Compound & Theory & Remark & Formation energy [eV per atom] \\
\hline
glassy Si$_{13}$As$_{10}$Te$_{77}$ (at.%) & ML-r2SCAN+D3 & a learned potential made the glass & 0.08 \\
glassy GeO$_{2}$–TiO$_{2}$–Ta$_{2}$O$_{5}$ (87.3 mol% GeO$_{2}$, 11.2 mol% TiO$_{2}$, 1.5 mol% Ta$_{2}$O$_{5}$) & ML-DFT-r2SCAN & a learned potential made the glass & -2.22 \\
glassy Si$_{16}$As$_{6}$Te$_{13}$Se$_{43}$S$_{22}$ (at.%) & ML-r2SCAN+D3 & a learned potential made the glass & -0.23 \\
glassy Si$_{0.77}$Y$_{0.23}$O$_{1.72}$N$_{0.11}$ & ML-DFT-r2SCAN & a learned potential made the glass & -2.97 \\
glassy Ge$_{51}$Te$_{9}$S$_{40}$ (at.%) & ML-r2SCAN+D3 & a learned potential made the glass & -0.12 \\
amorphous Y61Si39 oxynitride with 18% N & ML-DFT-r2SCAN & a learned potential made the glass & -3.11 \\
amorphous As82Sc13Al5 oxide & ML-DFT-r2SCAN & a learned potential made the glass & -2.09 \\
glassy SiO$_{2}$–Y$_{2}$O$_{3}$–Sc$_{2}$O$_{3}$ (64.9 mol% SiO$_{2}$, 18.9 mol% Y$_{2}$O$_{3}$, 16.2 mol% Sc$_{2}$O$_{3}$) & ML-DFT-r2SCAN & a learned potential made the glass & -3.35 \\
amorphous Si82Al11Ti7 oxide & ML-DFT-r2SCAN & a learned potential made the glass & -2.94 \\
amorphous S62La38 oxynitride with 18% N & ML-DFT-r2SCAN & a learned potential made the glass & -2.46 \\
amorphous Ge44As7Se35S14 & ML-r2SCAN+D3 & a learned potential made the glass & -0.12 \\
glassy Si$_{67}$Sb$_{33}$ (at.%) & ML-r2SCAN+D3 & a learned potential made the glass & -0.14 \\
amorphous Si50Y40Ta10 oxynitride with 25% N & ML-DFT-r2SCAN & a learned potential made the glass & -2.78 \\
glassy Ga$_{7}$Ge$_{27}$Sb$_{19}$Se$_{47}$ (at.%) & ML-r2SCAN+D3 & a learned potential made the glass & -0.16 \\
glassy Al$_{2}$O$_{3}$–SiO$_{2}$–MgO (56.2 mol% Al$_{2}$O$_{3}$, 37.5 mol% SiO$_{2}$, 6.2 mol% MgO) & ML-DFT-r2SCAN & a learned potential made the glass & -3.06 \\
glassy Si$_{0.46}$Y$_{0.34}$Sr$_{0.2}$O$_{1.27}$N$_{0.24}$ & ML-DFT-r2SCAN & a learned potential made the glass & -3.02 \\
amorphous Si97Ti3 oxide & ML-DFT-r2SCAN & a learned potential made the glass & -2.92 \\
glassy Ge$_{18}$Si$_{18}$Se$_{61}$S$_{3}$ (at.%) & ML-r2SCAN+D3 & a learned potential made the glass & -0.30 \\
glassy Si$_{15}$Te$_{71}$S$_{14}$ (at.%) & ML-r2SCAN+D3 & a learned potential made the glass & -0.06 \\
glassy SiO$_{2}$–Sc$_{2}$O$_{3}$ (75.8 mol% SiO$_{2}$, 24.2 mol% Sc$_{2}$O$_{3}$) & ML-DFT-r2SCAN & a learned potential made the glass & -3.18 \\
glassy SiO$_{2}$–Al$_{2}$O$_{3}$–SrO (71.5 mol% SiO$_{2}$, 11.7 mol% Al$_{2}$O$_{3}$, 16.8 mol% SrO) & ML-DFT-r2SCAN & a learned potential made the glass & -3.05 \\
glassy Ga$_{0.72}$La$_{0.19}$Sr$_{0.09}$O$_{0.82}$N$_{0.42}$ & ML-DFT-r2SCAN & a learned potential made the glass & -1.99 \\
glassy As$_{48}$Se$_{52}$ (at.%) & ML-r2SCAN+D3 & a learned potential made the glass & 0.00 \\
amorphous Ge36Se57S7 & ML-r2SCAN+D3 & a learned potential made the glass & -0.18 \\
amorphous Sb24Si3Se73 & ML-r2SCAN+D3 & a learned potential made the glass & -0.10 \\
amorphous Ge54Sb4Se25Te17 & ML-r2SCAN+D3 & a learned potential made the glass & -0.01 \\
amorphous As oxynitride with 37% N & ML-DFT-r2SCAN & a learned potential made the glass & -1.17 \\
glassy As$_{46}$Se$_{54}$ (at.%) & ML-r2SCAN+D3 & a learned potential made the glass & -0.01 \\
glassy Ta$_{2}$O$_{5}$–Al$_{2}$O$_{3}$–CaO (44.3 mol% Ta$_{2}$O$_{5}$, 29.6 mol% Al$_{2}$O$_{3}$, 26.1 mol% CaO) & ML-DFT-r2SCAN & a learned potential made the glass & -3.08 \\
glassy La$_{2}$O$_{3}$–SiO$_{2}$ (44.9 mol% La$_{2}$O$_{3}$, 55.1 mol% SiO$_{2}$) & ML-DFT-r2SCAN & a learned potential made the glass & -3.46 \\
glassy Al$_{2}$O$_{3}$–Ta$_{2}$O$_{5}$–SiO$_{2}$ (46.2 mol% Al$_{2}$O$_{3}$, 21.8 mol% Ta$_{2}$O$_{5}$, 31.9 mol% SiO$_{2}$) & ML-DFT-r2SCAN & a learned potential made the glass & -3.02 \\
amorphous Si80Sc20 oxynitride with 10% N & ML-DFT-r2SCAN & a learned potential made the glass & -2.82 \\